Values estimated by a neural network for materials that may not exist:

When a-Co17Se62S21 (at.%) is calculated with ML-r2SCAN (remark: a learned potential made the glass), the static relative permittivity εr is 9.7. We ran ML-r2SCAN on a-Ge32Se60S8 (at.%) (remark: a learned potential made the glass) and found that its static relative permittivity εr is 7.8. We ran ML-r2SCAN on non-crystalline yttrium tantalum hafnium oxide (Ta/(Y+Ta+Hf) = 0.46, Hf/(Y+Ta+Hf) = 0.04) (remark: a learned potential made the glass) and found that its static relative permittivity εr is 19.4. When a-Al0.62B0.38O0.846N0.436 is calculated with ML-r2SCAN (remark: a learned potential made the glass), the static relative permittivity εr is 7.6. We ran ML-r2SCAN on amorphous Sn46Ga27Al15In12 oxide (remark: a learned potential made the glass) and found that its static relative permittivity εr is 13.3. When a-(SiO2)0.55(TiO2)0.45 is calculated with ML-r2SCAN (remark: a learned potential made the glass), the static relative permittivity εr is 8.4. When a-(In2O3)0.481(MgO)0.326(SnO2)0.193 is calculated with ML-r2SCAN (remark: a learned potential made the glass), the static relative permittivity εr is 14.9. We ran ML-r2SCAN on a-(Bi2O3)0.429(SiO2)0.571 (remark: a learned potential made the glass) and found that its static relative permittivity εr is 16.7. We ran ML-r2SCAN on a-Ga34Si35As7Sb24 (at.%) (remark: a learned potential made the glass) and found that its static relative permittivity εr is 19.3. We ran ML-r2SCAN on a-As28Se72 (at.%) (remark: a learned potential made the glass) and found that its static relative permittivity εr is 10.2. We ran ML-r2SCAN on amorphous Mo58Bi42 oxynitride with 82% N (remark: a learned potential made the glass) and found that its static relative permittivity εr is 25.7. When amorphous Zr85Ga15 oxide is calculated with ML-r2SCAN (remark: a learned potential made the glass), the static relative permittivity εr is 22.2. We ran ML-r2SCAN on amorphous Ti50La26Hf24 oxide (remark: a learned potential made the glass) and found that its static relative permittivity εr is 24.7. When a-Ge18Si18Se64 (at.%) is calculated with ML-r2SCAN (remark: a learned potential made the glass), the static relative permittivity εr is 7.7. We ran ML-r2SCAN on a-(Ta2O5)0.418(SiO2)0.482(HfO2)0.099 (remark: a learned potential made the glass) and found that its static relative permittivity εr is 11.3. When a-(SiO2)0.509(GeO2)0.279(P2O5)0.127(B2O3)0.085 is calculated with ML-r2SCAN (remark: a learned potential made the glass), the static relative permittivity εr is 4.50.